Approximate values from a learned model (not calculations).

ML-r²SCAN predicts that Na$_{2}$SnHf$_{2}$O$_{6}$(OH)$_{2}$ (P$\bar{1}$) has an elastic constant C$_{11}$ of 182 GPa.